ML estimates for possibly hypothetical materials

the β-Al0.25In0.5Ga1.25O3–β-In0.5Al0.5GaO3 heterointerface grown on β-AlGaO3(001) was studied in an ML model of a dielectric-dependent hybrid + SOC (remark: this method failed a lab check), where its band offset VBM(first layer) − VBM(second layer) equals -0.04 eV.
KSmS2 (0001) grown on ZnSe (110) was studied in ML-r2SCAN+rVV10 with HSE06 band edges (remark: 4f levels left out), where its band offset VBM(film) − VBM(substrate) equals 2.37 eV.
Within ML-r2SCAN+rVV10, monoclinic K7NaAgBr4Cl6 in C2/m is found to have a hole mass of 7.8 m0.
Within ML-DFT-HSE06, monoclinic Rb3NaSnBr2Cl4 in P2_1/c is found to have an optical permittivity ε_opt of 2.90.
orthorhombic Sc2Zn4Se6S in Pnc2 was studied in ML-G0W0 with spin-orbit coupling, where its predicted energy gap equals 2.74 eV.
Within ML-r2SCAN+rVV10, cubic Na3Mg4AgSb4 in F-43m is found to have a bulk modulus B of 38.3 GPa.
Within ML-r2SCAN+U, tetragonal distrontium stannate (Sr2SnO4) in I4/mmm is found to have an E_f of -2.72 eV/atom.
Within ML-HSE06 + SOC, In0.4375Ga0.5625As/GaSb on In0.175Ga0.825As(001) (remark: this method failed a lab check) is found to have a band offset VBM(first layer) − VBM(second layer) of -0.93 eV.
An aluminum-for-silicon substitution in rhombohedral barium silicofluoride (BaSiF6) in R-3m was studied in ML-DD-RSH-CAM (remark: further charges may be stable), where its (0/1-) thermodynamic transition level above the valence band edge equals 3.67 eV.
tetragonal Sr2Rh4InSn3 in P-4m2 was studied in ML-DFT-r2SCAN, where its G equals 27.7 GPa.
monoclinic AgLuW2O8 in P2/c was studied in ML-DFT-HSE06, where its optical permittivity ε_opt equals 4.39.
Within ML-DFT-HSE06, orthorhombic sodium yttrium oxide (NaYO2) in Cmcm is found to have an optical permittivity ε_opt of 3.10.
rhombohedral BaTi4S8 in R-3m was studied in ML-DFT-r2SCAN, where its bulk modulus B equals 42.4 GPa.
Within ML-r2SCAN+rVV10 with HSE06 band edges, a PtGe2 (110) contact on RbLaSe2 (10-14) (remark: this method failed a lab check) is found to have an n-type barrier height of 1.16 eV.
Within ML-DFT-r2SCAN, a crystalline TaTi/Al2O3 stack (remark: a learned potential made the glass; this method failed a lab check) is found to have an effective work function of 3.81 eV.
Within ML-DFT-r2SCAN, an amorphous SiO2–HfO2 dielectric stack whose beryllium oxide interlayer contains 10.9×10¹⁴ cations per square centimetre (remark: a learned potential made the glass; this method failed a lab check; the HfO2 is largely crystalline) is found to have a change in threshold voltage of 0.054 V.